ML-r2SCAN on a learned potential's paths gives Sr migration by the vacancy mechanism in Sr2Mn3Si (Fmmm) (path: the easiest) an E_mig of 0.63 eV.
ML-HSE06 on a learned potential's paths gives vacancy-mediated N self-diffusion in Al2N4Sr3 (C2/c, #15) (ion charge: -3, path: the easiest) an E_mig of 1.44 eV.